Neural-network predictions for real and hypothetical materials (not simulated directly):

ML-DFT-r2SCAN run on Sr2Ag3Sn6Au (P4mm) finished: states at the Fermi level = 0.349 per eV per atom
ML-r2SCAN+rVV10 run on Y5Bi4P (I4/m, tetragonal) finished: states at the Fermi level = 0.122 per eV per atom
ML-DFT-r2SCAN run on Zr2FeSr3 (R-3m) finished: states at the Fermi level = 0.83 per eV per atom
ML-DFT-r2SCAN run on ZrAuNiAl (Pmmm, orthorhombic) finished: states at the Fermi level = 0.547 per eV per atom
ML-r2SCAN+U run on Li2CuRhO4 (P2/m) finished: states at the Fermi level = 0.326 per eV per atom
ML-DFT-r2SCAN run on Nb8ZnCr7Fe16 (Cmm2, orthorhombic) finished: states at the Fermi level = 0.78 per eV per atom
ML-DFT-r2SCAN run on Y6Mg5Au (Cmmm) finished: states at the Fermi level = 0.86 per eV per atom
ML-DFT-r2SCAN run on La3ScZn13Ga2Pt7 (P-42m, tetragonal) finished: states at the Fermi level = 0.435 per eV per atom
ML-DFT-r2SCAN run on RhAl4Sb (I4_1/amd, tetragonal) finished: states at the Fermi level = 0.267 per eV per atom
ML-DFT-r2SCAN run on Sc2Si2Ni2Mo3 (P1) finished: states at the Fermi level = 0.583 per eV per atom
ML-DFT-r2SCAN run on La5Zn6Ag3Ir2Pd6 (P4/mmm, tetragonal) finished: states at the Fermi level = 0.370 per eV per atom
ML-DFT-r2SCAN run on BaMoFeC2 (P1) finished: states at the Fermi level = 0.347 per eV per atom
ML-DFT-r2SCAN run on Ca8Cu8Ge16Pd7Rh (Pm, monoclinic) finished: states at the Fermi level = 0.375 per eV per atom
ML-DFT-r2SCAN run on MgRh2P (Cmcm) finished: states at the Fermi level = 0.357 per eV per atom
ML-DFT-r2SCAN run on IrRh2Zn (P4/mmm) finished: states at the Fermi level = 0.84 per eV per atom
ML-r2SCAN+rVV10 run on Y16TiGe6Bi2Se7 (R-3m, rhombohedral) finished: states at the Fermi level = 0.226 per eV per atom
ML-DFT-r2SCAN run on Mg4Nb2Bi (I4/mmm, tetragonal) finished: states at the Fermi level = 0.501 per eV per atom
ML-DFT-r2SCAN run on Nb3Cu (Pm-3n, cubic) finished: states at the Fermi level = 1.31 per eV per atom
ML-r2SCAN+rVV10 run on Cr2TiTe6 (C2/m, monoclinic) finished: states at the Fermi level = 0.374 per eV per atom
ML-DFT-r2SCAN run on MoSb5 (R-3c, rhombohedral) finished: states at the Fermi level = 0.447 per eV per atom
ML-DFT-r2SCAN run on WTiRh (P4mm) finished: states at the Fermi level = 0.519 per eV per atom
ML-DFT-r2SCAN run on Y4Ni11In20 (C2/m, monoclinic) finished: states at the Fermi level = 0.379 per eV per atom
ML-DFT-r2SCAN run on YTi2CoIr (I4mm) finished: states at the Fermi level = 0.701 per eV per atom
ML-DFT-r2SCAN run on Ca2Au7Ge (P-4m2, tetragonal) finished: states at the Fermi level = 0.331 per eV per atom
ML-DFT-r2SCAN run on Lu4Ti14Sn2Ge3 (R3m, rhombohedral) finished: states at the Fermi level = 0.75 per eV per atom
ML-DFT-r2SCAN run on Ti3PdAg (I4mm, tetragonal) finished: states at the Fermi level = 0.554 per eV per atom
ML-DFT-r2SCAN run on Zr2VNb (Pmmm, orthorhombic) finished: states at the Fermi level = 0.99 per eV per atom
ML-DFT-r2SCAN run on Ca3Rh3Al (C2/m, monoclinic) finished: states at the Fermi level = 0.427 per eV per atom
ML-DFT-r2SCAN run on Sr15CaCoTe4Rh3 (P-3m1, trigonal) finished: states at the Fermi level = 0.398 per eV per atom
ML-r2SCAN+rVV10 run on HfNbTe4 (P2/m, monoclinic) finished: states at the Fermi level = 0.476 per eV per atom
ML-DFT-r2SCAN run on La3Mg3Ni2Al (P-62m, hexagonal) finished: states at the Fermi level = 0.662 per eV per atom
ML-DFT-r2SCAN run on CaPdSi3 (I4mm, tetragonal) finished: states at the Fermi level = 0.296 per eV per atom